{"compound": "GaInP2", "space_group": "I-42d", "system": "interstitial In, in the growth that favours it most", "method": "ML-r²SCAN with HSE06 band edges", "remark": "further charges may be stable", "energy of defect formation with the Fermi level at the gap centre [eV]": 3.58}
{"compound": "La3Ga5HfO14", "space_group": "P321", "system": "interstitial Li", "method": "an ML model of the study of a defect (r²SCAN, against HSE06's band edges, with one trapped carrier's self-interaction removed)", "remark": "further charges may be stable", "energy of formation of the defect with the Fermi energy at the gap centre, in the growth limit that favours it [eV]": 0.00}
{"compound": "BeLa3LuS7", "space_group": "No. 15", "system": "S_i, at the chemical potential limit most favorable to the defect", "method": "ML-r²SCAN with HSE06 band edges", "remark": "further charges may be stable", "energy of defect formation with the Fermi level at the gap centre [eV]": 0.98}
{"compound": "ordered Cs1.5K0.5CrO4", "space_group": "No. 164", "system": "P_Cr", "method": "an ML model of the study of a defect (r²SCAN, against HSE06's band edges, with one trapped carrier's self-interaction removed)", "remark": "further charges may be stable", "energy of formation of the defect with the Fermi energy at the gap centre, in the growth limit that favours it [eV]": 0.89}
{"compound": "TlNbO4", "space_group": "P21/c", "system": "O vacancy, in the growth that favours it most", "method": "ML-r²SCAN with HSE06 band edges", "remark": "further charges may be stable", "energy of defect formation with the Fermi level at the gap centre [eV]": -0.11}
{"compound": "ordered Mg0.25Cd0.25Zn0.5Se", "space_group": "No. 121", "system": "Zn_Mg, at the chemical potential limit most favorable to the defect", "method": "ML-r²SCAN+rVV10 with HSE06 band edges", "remark": "further charges may be stable", "energy of defect formation with the Fermi level at the gap centre [eV]": -0.05}
{"compound": "Mg2Ni2Te3S", "space_group": "Amm2", "system": "Li on Mg's site, in the growth that favours it most", "method": "ML-r²SCAN with HSE06 band edges", "remark": "further charges may be stable", "energy of defect formation with the Fermi level at the gap centre [eV]": 0.19}
{"compound": "HfS2", "space_group": "No. 166", "system": "Al_Hf, at the chemical potential limit most favorable to the defect", "method": "ML-r²SCAN+rVV10 with HSE06 band edges", "remark": "further charges may be stable", "energy of defect formation with the Fermi level at the gap centre [eV]": 0.93}
{"compound": "In2P2Sr", "space_group": "No. 194", "system": "H_i", "method": "an ML model of the study of a defect (r²SCAN, against HSE06's band edges)", "remark": "further charges may be stable", "energy of formation of the defect with the Fermi energy at the gap centre, in the growth limit that favours it [eV]": 1.62}
{"compound": "Ba3Nb2O9Zn", "space_group": "No. 164", "system": "W_Nb, at the chemical potential limit most favorable to the defect", "method": "ML-r²SCAN with HSE06 band edges", "remark": "further charges may be stable", "energy of defect formation with the Fermi level at the gap centre [eV]": -1.51}
{"compound": "ordered Mg0.5Cd0.25Zn0.25Te", "space_group": "No. 121", "system": "Zn_Mg, at the chemical potential limit most favorable to the defect", "method": "ML-r²SCAN+rVV10 with HSE06 band edges", "remark": "further charges may be stable", "energy of defect formation with the Fermi level at the gap centre [eV]": 0.00}
{"compound": "Ba2GeO4", "space_group": "No. 62", "system": "Ge_i, at the chemical potential limit most favorable to the defect", "method": "ML-r²SCAN with HSE06 band edges", "remark": "further charges may be stable", "energy of defect formation with the Fermi level at the gap centre [eV]": 3.10}
{"compound": "Ta2RuPtSn2", "space_group": "I-42d", "system": "Mn on Sn's site, in the growth that favours it most", "method": "ML-r²SCAN with HSE06 band edges", "remark": "further charges may be stable", "energy of defect formation with the Fermi level at the gap centre [eV]": 2.19}
{"compound": "Be2InLiSe4", "space_group": "No. 82", "system": "Na_Be", "method": "an ML model of the study of a defect (r²SCAN, against HSE06's band edges, with one trapped carrier's self-interaction removed)", "remark": "further charges may be stable", "energy of formation of the defect with the Fermi energy at the gap centre, in the growth limit that favours it [eV]": 0.84}
{"compound": "CaB4O7", "space_group": "Pmn21", "system": "Ge on B's site, in the growth that favours it most", "method": "ML-r²SCAN with HSE06 band edges", "remark": "further charges may be stable", "energy of defect formation with the Fermi level at the gap centre [eV]": 3.20}
{"compound": "Cl4K2Sn", "space_group": "No. 9", "system": "As_Cl", "method": "an ML model of the study of a defect (r²SCAN+rVV10, against HSE06's band edges)", "remark": "further charges may be stable", "energy of formation of the defect with the Fermi energy at the gap centre, in the growth limit that favours it [eV]": 1.59}